Estimates for ideal, clean interfaces

1. Ti3AlC(100)/Ti3AlN(111) interface: ML-r2SCAN+rVV10 work of interfacial separation 3.71 J m⁻²
2. I4/mcm CuAl2(110) on P21/c As2Se3(010): ML-r2SCAN+rVV10 (remark: this method failed a lab check: work of separation) work of interfacial separation 0.94 J m⁻²
3. trigonal La2O3(0001)/Lu2Si2O7(110) interface: ML-r2SCAN+rVV10 work of interfacial separation 1.46 J m⁻²
4. BaBiO3(10-1)/CuInTe2(110) interface: ML-r2SCAN+rVV10 work of interfacial separation 1.12 J m⁻²
5. hexagonal CdS(10-10)/SrGd2O4(100) interface: ML-r2SCAN+rVV10 work of interfacial separation 0.64 J m⁻²
6. TiO2(100) (P42/mnm)/AlF3(10-11) interface: ML-r2SCAN+rVV10 work of interfacial separation 1.2 J m⁻²
7. Sn(110)/RbLaS2(10-14) interface: ML-r2SCAN+rVV10 (remark: this method failed a lab check: work of separation) work of interfacial separation 0.46 J m⁻²
8. Rh2P(100)/Rh(111) interface: ML-r2SCAN+rVV10 work of interfacial separation 4.48 J m⁻²
9. TaN(11-20) (P-62m)/SrCaSi(100) interface: ML-r2SCAN+rVV10 (remark: this method failed a lab check: work of separation) work of interfacial separation 1.52 J m⁻²
10. Ti2AlC(0001)/BeO(0001)A interface: ML-r2SCAN+rVV10 (remark: this method failed a lab check: work of separation) work of interfacial separation 3.14 J m⁻²
11. TaN(11-20) (P-62m)/SrCaGe(100) interface: ML-r2SCAN+rVV10 (remark: this method failed a lab check: work of separation) work of interfacial separation 1.44 J m⁻²
12. Ag(111)/ScSb(100) interface: ML-r2SCAN+rVV10 work of interfacial separation 1.33 J m⁻²
13. VNi3(001)/ThCu2P2(0001) interface: ML-r2SCAN+rVV10 (remark: this method failed a lab check: work of separation) work of interfacial separation 2.91 J m⁻²
14. NbTe2(20-1)/PtTe2(0001) interface: ML-r2SCAN+rVV10 work of interfacial separation 0.33 J m⁻²
15. Ti2GaN(10-11)/Ti3SiC2(0001) interface: ML-r2SCAN+rVV10 work of interfacial separation 4.02 J m⁻²
16. Ti9Se2(010)/Mo3Ge(100) interface: ML-r2SCAN+rVV10 work of interfacial separation 3.27 J m⁻²
17. P-43m Cu3VSe4(100) on Fd-3m MgSc2S4(100): ML-r2SCAN+rVV10 work of interfacial separation 0.75 J m⁻²
18. BaS(100)/BiOCl(001) interface: ML-r2SCAN+rVV10 work of interfacial separation 0.3 J m⁻²
19. wurtzite-type ZnO(10−10) with a Ta(110) overlayer: ML-r2SCAN+rVV10 (remark: this method failed a lab check: a work of adhesion's change between two substrates) work of separation (WoS) 2.77 J m⁻²
20. P6/mmm LaZn5(11-21) on Cmmm Ta5B6(010): ML-r2SCAN+rVV10 work of interfacial separation 3.53 J m⁻²
21. Mo2C(101)/TaB(001) interface: ML-r2SCAN+rVV10 work of interfacial separation 4.95 J m⁻²
22. Ta2N(11-2-1)/TaB(111) interface: ML-r2SCAN+rVV10 work of interfacial separation 4.45 J m⁻²
23. SrS(100)/MnTiO3(0001) interface: ML-r2SCAN+rVV10 work of interfacial separation 1.02 J m⁻²
24. Pm-3m TbZn(110) on P4mm BaTiO3(110): ML-r2SCAN+rVV10 (remark: this method failed a lab check: work of separation) work of interfacial separation 1.81 J m⁻²